Estimates for ideal, clean interfaces

{"compound": "SiO₂(001) [I4̄2d] with a BaNiO₃(112̄0) overlayer", "method": "ML-estimated r²SCAN+rVV10", "interface separation energy [J m-2]": 2.52}
{"compound": "Zn₂SnO₄(001) [spinel (100)] with a LaPd₃(110) overlayer", "method": "ML-estimated r²SCAN+rVV10", "remark": "this method failed a lab check: work of separation", "interface separation energy [J m-2]": 2.48}
{"compound": "Rh₂O₃(001) with a β-Co(110) overlayer", "method": "ML-estimated r²SCAN+rVV10", "remark": "this method failed a lab check: work of separation", "interface separation energy [J m-2]": 3.47}
{"compound": "AlP(100) with a MgAs₄(100) overlayer", "method": "ML-estimated r²SCAN+rVV10", "interface separation energy [J m-2]": 1.53}
{"compound": "NaBr(110) with a BaZrO₃(110) overlayer", "method": "ML-estimated r²SCAN+rVV10", "interface separation energy [J m-2]": 1.02}
{"compound": "GdVO₄(110) with a Nb₂C(100) overlayer", "method": "ML-estimated r²SCAN+rVV10", "remark": "this method failed a lab check: work of separation", "interface separation energy [J m-2]": 2.15}
{"compound": "Cmcm SrSn(010) on P-1 CaGe2O5(010)", "method": "ML-estimated r²SCAN+rVV10", "remark": "this method failed a lab check: work of separation", "interface separation energy [J m-2]": 0.76}
{"compound": "Zr(0001) with a PdAs₂(111) overlayer", "method": "ML-estimated r²SCAN+rVV10", "interface separation energy [J m-2]": 3.72}
{"compound": "Pm-3m YZn(100) on I-43d Y2C3(100)", "method": "ML-estimated r²SCAN+rVV10", "interface separation energy [J m-2]": 2.4}
{"compound": "VIr₃(100) with a Fe₂B(001) overlayer", "method": "ML-estimated r²SCAN+rVV10", "interface separation energy [J m-2]": 5.74}
{"compound": "TaB₂(0001) with a NiS(112̄0) overlayer", "method": "ML-estimated r²SCAN+rVV10", "interface separation energy [J m-2]": 3.86}
{"compound": "I4/mcm Zr2Si(001) on Fm-3m LaSb(100)", "method": "ML-estimated r²SCAN+rVV10", "interface separation energy [J m-2]": 2.13}
{"compound": "NbTe₄(100) with a TiW(110) [bcc (110)] overlayer", "method": "ML-estimated r²SCAN+rVV10", "interface separation energy [J m-2]": 2.32}
{"compound": "SrHg(111) with a V₂AlC(0001) overlayer", "method": "ML-estimated r²SCAN+rVV10", "interface separation energy [J m-2]": 2.34}
{"compound": "TiO₂(101) [P4₂/mnm] with a SnS(100) overlayer", "method": "ML-estimated r²SCAN+rVV10", "interface separation energy [J m-2]": 0.36}
{"compound": "RuAl(110) coating on fluorite-structured BaF₂(110)", "method": "ML-estimated r²SCAN+rVV10", "remark": "this method failed a lab check: a work of adhesion's change between two substrates", "work of interfacial separation per unit area [J m-2]": 0.41}
{"compound": "R3m InSe(0001) on F-43m CdS(110)", "method": "ML-estimated r²SCAN+rVV10", "interface separation energy [J m-2]": 0.22}
{"compound": "R-3m KLaTe2(01-12) on I41/amd ScPO4(110)", "method": "ML-estimated r²SCAN+rVV10", "interface separation energy [J m-2]": 0.64}
{"compound": "PdCu₃(110) with a Nb₅Si₃(101) overlayer", "method": "ML-estimated r²SCAN+rVV10", "interface separation energy [J m-2]": 3.87}
{"compound": "Li₂O(111) with a Fe₂B(211) overlayer", "method": "ML-estimated r²SCAN+rVV10", "remark": "this method failed a lab check: work of separation", "interface separation energy [J m-2]": 0.91}
{"compound": "P63/mmc Lu(10-11) on Pm-3m RbCaF3(110)", "method": "ML-estimated r²SCAN+rVV10", "remark": "this method failed a lab check: work of separation", "interface separation energy [J m-2]": 1.28}
{"compound": "RbI(100) with a NaF(100) overlayer", "method": "ML-estimated r²SCAN+rVV10", "interface separation energy [J m-2]": 0.22}
{"compound": "Ta₂C(011̄1) with a PdGe(011) overlayer", "method": "ML-estimated r²SCAN+rVV10", "interface separation energy [J m-2]": 2.57}
{"compound": "La₂Hf₂O₇(110) with a Rb₃AuO(110) overlayer", "method": "ML-estimated r²SCAN+rVV10", "interface separation energy [J m-2]": 1}
{"compound": "Pm-3m AuZn(100) on P63/mmc SrCuAs(0001)", "method": "ML-estimated r²SCAN+rVV10", "remark": "this method failed a lab check: work of separation", "interface separation energy [J m-2]": 1.17}
{"compound": "SnO₂(100) with a Co₂MnGe(110) overlayer", "method": "ML-estimated r²SCAN+rVV10", "remark": "this method failed a lab check: work of separation", "interface separation energy [J m-2]": 1.89}
{"compound": "Au₂O₃(010) with a MgBr₂(0001) overlayer", "method": "ML-estimated r²SCAN+rVV10", "interface separation energy [J m-2]": 0.33}
{"compound": "Fm-3m KF(100) on R-3m GeSb2Te4(0001)", "method": "ML-estimated r²SCAN+rVV10", "interface separation energy [J m-2]": 0.22}
{"compound": "GaAs(110) with a BeF₂(011̄1) overlayer", "method": "ML-estimated r²SCAN+rVV10", "interface separation energy [J m-2]": 0.44}
{"compound": "Immm Rb2PtS2(011) on R-3m NaLuS2(10-14)", "method": "ML-estimated r²SCAN+rVV10", "interface separation energy [J m-2]": 0.38}
{"compound": "YB₂(101̄0) with a Cr₃C₂(001) overlayer", "method": "ML-estimated r²SCAN+rVV10", "interface separation energy [J m-2]": 5.64}
{"compound": "Co₂MnSn(100) with an Y₃Ge₅(001) overlayer", "method": "ML-estimated r²SCAN+rVV10", "interface separation energy [J m-2]": 3.94}